Surrogate-model predictions

With ML-estimated r2SCAN+rVV10, we obtain for cubic FeCo(110) on top of hexagonal LaCu2(10-11) a W_sep of 3.01 J/m2. Calculations on rhombohedral SrZrN2(10-14) on top of rhombohedral BaSiF6(11-20) with ML-estimated r2SCAN+rVV10 yield a W_sep of 0.58 J/m2. Calculations on orthorhombic CaTi2O4(001) on top of tetragonal MoSi2(001) with ML-estimated r2SCAN+rVV10 yield a W_sep of 1.85 J/m2. With ML-estimated r2SCAN+rVV10, we obtain for tetragonal FeNi(101) on top of tetragonal CaGeN2(100) (remark: this method failed a lab check: work of separation) a W_sep of 3.63 J/m2. With ML-estimated r2SCAN+rVV10, we obtain for Cmcm SrSn(111) on P-3m1 SrMg2Sb2(0001) (remark: this method failed a lab check: work of separation) a W_sep of 0.86 J/m2. With ML-estimated r2SCAN+rVV10, we obtain for cubic Nb3Sn(111) on top of trigonal SnS2(0001) (remark: this method failed a lab check: work of separation) a W_sep of 3.42 J/m2. With ML-estimated r2SCAN+rVV10, we obtain for Pm-3m CoAl(111) on C2/m Al2O3(100) (remark: this method failed a lab check: work of separation) a W_sep of 0.95 J/m2. Calculations on Fm-3m K2Pt(111) on P-6m2 InSe(0001) with ML-estimated r2SCAN+rVV10 yield a W_sep of 0.3 J/m2. Calculations on cubic V(100) on top of monoclinic In2Si2O7(110) with ML-estimated r2SCAN+rVV10 (remark: this method failed a lab check: work of separation) yield a W_sep of 2.93 J/m2. With ML-estimated r2SCAN+rVV10, we obtain for hexagonal Tm(0001) on top of cubic Tl2PtCl6(111) (remark: this method failed a lab check: work of separation) a W_sep of 2.76 J/m2. With ML-estimated r2SCAN+rVV10, we obtain for TiSi2(010) (Fddd) on top of cubic Ti3InN(100) a W_sep of 3.25 J/m2. With ML-estimated r2SCAN+rVV10, we obtain for tetragonal Zr2Si(211) on top of rhombohedral Sb2Te2Se(0001) (remark: this method failed a lab check: work of separation) a W_sep of 1.46 J/m2. Calculations on TiAl(101) on Ta2C(0001) (anti-CdI2 structure) with ML-estimated r2SCAN+rVV10 (remark: this method has passed no lab check, and failed one on pairs that react) yield a W_sep of 4.5 J/m2. With ML-estimated r2SCAN+rVV10, we obtain for P6/mmm YB2(11-20) on Pnma CaZrO3(100) (remark: this method failed a lab check: work of separation) a W_sep of 2.26 J/m2. Calculations on I41/amd YSi2(001) on Pnma GeSe(001) with ML-estimated r2SCAN+rVV10 (remark: this method failed a lab check: work of separation) yield a W_sep of 0.7 J/m2. With ML-estimated r2SCAN+rVV10, we obtain for rhombohedral YOF(0001) on top of cubic BAs(111)A a W_sep of 0.4 J/m2.